Surrogate-model predictions

With estimated HSE06, we obtain for a pair made of a barium atom occupying a calcium lattice site and a silicon atom occupying a calcium lattice site in CaF2 (calcium fluoride) [Fm-3m, cubic] (remark: shallow levels aren't counted) an E_CBM - E(2+/0) of 2.95 eV.

With estimated HSE06, we obtain for a pair made of a nitrogen atom occupying an oxygen lattice site and chlorine at an interstitial site in anatase (titanium dioxide) (remark: shallow levels aren't counted) an E_CBM - E(0/−) of 0.64 eV.

With estimated HSE06, we obtain for a pair made of cobalt at an interstitial site and iron at an interstitial site in silicon-I (remark: shallow levels aren't counted) an E_CBM - E(+/0) of 0.12 eV.

With ML-HSE06, we obtain for a pair made of an arsenic atom occupying a titanium lattice site and a germanium atom occupying a strontium lattice site in antiferrodistortive strontium titanate (remark: shallow levels aren't counted) an E_CBM - E(3+/+) of 1.11 eV.

Calculations on a pair made of a substitutional aluminum atom and a substitutional indium atom in cubic diamond (carbon) with ML-predicted HSE06 (remark: shallow levels aren't counted) yield an E_CBM - E(+/0) of 4.51 eV.

With ML-predicted HSE06, we obtain for Ca on B's site next to interstitial Mn in h-BN [P63/mmc] (remark: shallow levels aren't counted) an E_CBM - E(+/0) of 2.19 eV.

Calculations on Ge on Ce's site next to N on O's site in ceria (CeO2) [Fm-3m] with ML-estimated HSE06 (remark: shallow levels aren't counted) yield an E_CBM - E(3+/−) of 1.62 eV.

With surrogate HSE06, we obtain for a pair made of hydrogen at an interstitial site and sodium at an interstitial site in wurtzite gallium nitride [P6_3mc, hexagonal] (remark: shallow levels aren't counted) an E_CBM - E(2+/0) of 0.94 eV.

Calculations on a pair made of a hafnium atom occupying a silicon lattice site and a vacancy on the nitrogen sublattice in beta-silicon nitride with estimated HSE06 (remark: shallow levels aren't counted) yield an E_CBM - E(0/−) of 3.03 eV.

With ML-predicted HSE06, we obtain for a pair made of a nitrogen atom occupying a carbon lattice site and an antimony atom occupying a carbon lattice site in 4H-silicon carbide [P6_3mc, hexagonal] (remark: shallow levels aren't counted) an E_CBM - E(2+/+) of 0.42 eV.

With ML-predicted HSE06, we obtain for Nb on Ga's site next to P on In's site in CuAu-I ordered InGaAs2 [P-4m2] (an ordered alloy) (remark: shallow levels aren't counted) an E_CBM - E(2+/+) of 0.19 eV.

Calculations on a pair made of a titanium atom occupying an aluminum lattice site and chromium at an interstitial site in alpha-alumina with ML-estimated HSE06 (remark: shallow levels aren't counted) yield an E_CBM - E(−/2−) of 0.18 eV.

Calculations on a pair made of a tantalum atom occupying a gallium lattice site and hydrogen at an interstitial site in β-gallium oxide with ML-predicted HSE06 (remark: shallow levels aren't counted) yield an E_CBM - E(3+/2+) of 1.18 eV.

With ML-estimated HSE06, we obtain for a pair made of a carbon atom occupying a zirconium lattice site and a titanium atom occupying a silicon lattice site in zircon-type ZrSiO4 (remark: shallow levels aren't counted) an E_CBM - E(+/0) of 5.62 eV.

With surrogate HSE06, we obtain for a pair made of cobalt at an interstitial site and cobalt at an interstitial site in A-type lanthanum oxide (remark: shallow levels aren't counted) an E_CBM - E(4+/3+) of 3.15 eV.

Calculations on a pair made of a nitrogen atom occupying an oxygen lattice site and carbon at an interstitial site in MgO (magnesium oxide) [Fm-3m, cubic] with ML-estimated HSE06 (remark: shallow levels aren't counted) yield an E_CBM - E(+/0) of 3.03 eV.